Estimated by a model fitted to DFT

estimated r2SCAN+rVV10 gives trigonal Te (10-10) deposited on tetragonal CuGaTe2 (110) a work of separation of 0.41 J/m².
estimated r2SCAN+rVV10 predicts that Pm-3m NdCd(100) on P63mc ZnO(11-20) (remark: this method failed a lab check: work of separation) has a work of separation of 3.37 J/m².
estimated r2SCAN+rVV10 gives P63/mmc TiSe(10-10) on P63/mmc Pt2Si3(0001) a work of separation of 1.34 J/m².
estimated r2SCAN+rVV10 predicts that cubic Ti2C (111) deposited on hexagonal Hf (10-10) has a work of separation of 5.07 J/m².
estimated r2SCAN+rVV10 predicts that MgCu2-type ScNi2 (100) deposited on orthorhombic BeSiN2 (010) (remark: this method failed a lab check: work of separation) has a work of separation of 3.08 J/m².
estimated r2SCAN+rVV10 predicts that Pnma SnSe(100) on F-43m AgI(111)B has a work of separation of 0.35 J/m².
estimated r2SCAN+rVV10 gives orthorhombic LaRh (010) deposited on cubic LaPt2 (111) a work of separation of 2.08 J/m².
estimated r2SCAN+rVV10 predicts that tetragonal Nb4O5 (100) deposited on orthorhombic Ag2SiO3 (010) (remark: this method failed a lab check: work of separation) has a work of separation of 2.42 J/m².
estimated r2SCAN+rVV10 predicts that monoclinic Hf2Te (001) deposited on L12 TmIn3 (110) has a work of separation of 1.23 J/m².
estimated r2SCAN+rVV10 gives Li(110) on TaSi2(10−11) (C40 structure) (remark: this method has passed no lab check, and failed one on pairs that react) a work of separation of 1.99 J/m².
estimated r2SCAN+rVV10 predicts that Fddd TiSi2(001) on Fm-3m Co(110) has a work of separation of 4.26 J/m².
estimated r2SCAN+rVV10 gives hexagonal BN (0001) deposited on cubic NaBr (100) a work of separation of 0.26 J/m².
estimated r2SCAN+rVV10 predicts that tetragonal InGaP2 (001) [zincblende (100)] deposited on chalcopyrite CaGeN2 (001) has a work of separation of 1.92 J/m².
estimated r2SCAN+rVV10 gives NaCl-type KI (100) deposited on α-CaF2 (110) a work of separation of 0.28 J/m².
estimated r2SCAN+rVV10 gives trigonal Ta2C (10-10) deposited on monoclinic ScTaO4 (110) (remark: this method failed a lab check: work of separation) a work of separation of 3.02 J/m².
estimated r2SCAN+rVV10 predicts that Ca (001) on a Zr-terminated aluminium diboride-type ZrB2 (0001) substrate (remark: this method has passed no lab check, and failed one on pairs that react) has a work of separation of 1.98 J/m².
estimated r2SCAN+rVV10 predicts that Fm-3m TiN(100) on R-3m LiRhO2(0001) (remark: this method failed a lab check: work of separation) has a work of separation of 0.89 J/m².
estimated r2SCAN+rVV10 gives rhombohedral Pt3Te4 (0001) deposited on hexagonal Cd (0001) a work of separation of 0.66 J/m².
estimated r2SCAN+rVV10 predicts that P6222 TaGe2(10-11) on R-3m Pt2Te3(0001) has a work of separation of 0.9 J/m².
estimated r2SCAN+rVV10 predicts that P63/mmc Dy(0001) on Pnma NiSi(111) has a work of separation of 3.78 J/m².
estimated r2SCAN+rVV10 predicts that I-4 Ni3P(110) on Cmcm NiB(010) has a work of separation of 3.65 J/m².
estimated r2SCAN+rVV10 predicts that orthorhombic TiGe2 (111) deposited on orthorhombic Ni3B (001) has a work of separation of 3.64 J/m².
estimated r2SCAN+rVV10 predicts that cubic Fe4N (100) deposited on tetragonal Zr3Si (100) has a work of separation of 3.74 J/m².
estimated r2SCAN+rVV10 predicts that cubic Co2MnSi (111) deposited on hexagonal InGaO3 (0001) (remark: this method failed a lab check: work of separation) has a work of separation of 2.18 J/m².